A fitted model's guesses for materials that may not exist:

ML-r²SCAN + spin-orbit coupling run on orthorhombic Rb₂CO₃ [Pnma, no. 62] finished: valence spin splitting = 0.00 meV
ML-r²SCAN + spin-orbit coupling run on cubic GaPdTiLi [F-43m, no. 216] finished: valence spin splitting = 12.79 meV
ML-r²SCAN + spin-orbit coupling run on Cs2Rb4Zn2Se5 [C2/m] finished: valence spin splitting = 0.00 meV
ML-r²SCAN + spin-orbit coupling run on Mg2PbS3O13 [Pnma] finished: valence spin splitting = 0.00 meV